1. Mg3Ni2Ca in P6/mmm, no. 191: ML-r2SCAN hyperbolic spectral bandwidth Δ(ħω) 0.00 eV
2. InAu2RuBa in I-4m2, no. 119: ML-r2SCAN hyperbolic spectral bandwidth Δ(ħω) 0.00 eV
3. Co3Be4B2 in P-62m: ML-r2SCAN hyperbolic spectral bandwidth Δ(ħω) 0.00 eV
4. ordered Sr0.5Ca0.5AlFeCo in Pm, no. 6: ML-r2SCAN hyperbolic spectral bandwidth Δ(ħω) 0.00 eV
5. Ga5V6Ca3Ge2S in P4/nmm, no. 129: ML-r2SCAN hyperbolic spectral bandwidth Δ(ħω) 0.00 eV
6. Ti3Pt4ScSr2 in P-4m2, no. 115: ML-r2SCAN hyperbolic spectral bandwidth Δ(ħω) 0.00 eV
7. Sn2Zn3PtNi in P63/mmc, no. 194: ML-r2SCAN hyperbolic spectral bandwidth Δ(ħω) 0.00 eV
8. IrAgCa2N in P21/m, no. 11: ML-r2SCAN hyperbolic spectral bandwidth Δ(ħω) 0.35 eV
9. YMg3Ga2PtRh4 in P-62m: ML-r2SCAN hyperbolic spectral bandwidth Δ(ħω) 0.00 eV
10. Bi14Ag3Mg6La9 in C2/c, no. 15: ML-r2SCAN hyperbolic spectral bandwidth Δ(ħω) 0.00 eV
11. SrTiBi2 in R-3m: ML-r2SCAN+rVV10 hyperbolic spectral bandwidth Δ(ħω) 0.00 eV
12. YMgAl2 in I-4m2: ML-r2SCAN hyperbolic spectral bandwidth Δ(ħω) 0.00 eV